# Approximate values from a learned model for known or invented materials

ML-DFT-r2SCAN run on triclinic CsRb2Bi7Se12 (space group P1, triclinic) finished: elastic shear modulus = 12.5 GPa
ML-DFT-r2SCAN run on cubic ScIr6AlB (space group F-43m, cubic) finished: elastic shear modulus = 136 GPa